Learned estimates of DFT results

Calculations on the (0001) surface of La3ScO6 in R-3, No. 148 (from the bulk band edges) with ML-r2SCAN yield an ionization energy of 3.9 eV.

With ML-HSE06, we obtain for the (100) surface of YMnAlO5 in Pbam, No. 55 (from the bulk band edges) an ionization energy of 6.9 eV.

With ML-HSE06, we obtain for the (001) surface of MnNpF6 in I4/mmm, No. 139 (from the bulk band edges) an ionization energy of 7.6 eV.

With ML-r2SCAN, we obtain for the (111) surface of pyrite-type PtO2 (from the bulk band edges) an ionization energy of 7.2 eV.

Calculations on the (110) surface of NaYZrS4 in P2/m, No. 10 (from the bulk band edges) with ML-r²SCAN+rVV10 yield an ionization energy of 5.9 eV.

Calculations on the (010) surface of ordered Zn0.8Hg0.2Se in Cm, No. 8 (from the bulk band edges) with ML-HSE06 yield an ionization energy of 6.0 eV.

Calculations on the (001) surface of KLiZnS2 in I-4m2, No. 119 (from the bulk band edges) with ML-r2SCAN yield an ionization energy of 3.0 eV.

With ML-HSE06, we obtain for the (100) surface of BaSe3 in Aea2 (from the bulk band edges) an ionization energy of 5.1 eV.

With ML-r2SCAN, we obtain for the (101) surface of CoS in P42/m (from the bulk band edges) an ionization energy of 5.7 eV.

With ML-r2SCAN, we obtain for the (001) surface of Pa2NbO2(AsO4) in P-4m2, No. 115 (from the bulk band edges) an ionization energy of 5.6 eV.

Calculations on the (102) surface of La6N3S4Br in Pnma (from the bulk band edges) with ML-HSE06 yield an ionization energy of 4.8 eV.

With ML-r2SCAN, we obtain for the (10-14) surface of NaInF6 in R-3 (from the bulk band edges) an ionization energy of 10.4 eV.

With ML-HSE06, we obtain for the (114) surface of Al2SeS2 in I41md, No. 109 (from the bulk band edges) an ionization energy of 6.6 eV.

Calculations on the (110) surface of Al8Zn9W2O28 in Cmme, No. 67 (from the bulk band edges) with ML-r2SCAN yield an ionization energy of 6.3 eV.

Calculations on the (112) surface of BaY2SnSe6 in C2/m, No. 12 (from the bulk band edges) with ML-HSE06 yield an ionization energy of 5.9 eV.

With ML-r2SCAN, we obtain for the (10-12) surface of ZnYAgO6 in P-31c (from the bulk band edges) an ionization energy of 6.6 eV.